Compound; Space group; Functional; Remark; Result
La₀.₅Bi₀.₅Al₀.₇₅Sc₀.₂₅O₃/NaNbO₃ heterojunction, (001) orientation, at the in-plane lattice constant of NaSbO₃; -; an ML model of a dielectric-dependent hybrid+SOC; this method failed a lab check; valence band offset of La₀.₅Bi₀.₅Al₀.₇₅Sc₀.₂₅O₃ with respect to NaNbO₃ 0.53 eV
U₂Sb₆PtRh₃S₁₆; Fdd2, No. 43; ML-r²SCAN; -; hole mass 5.6 m_e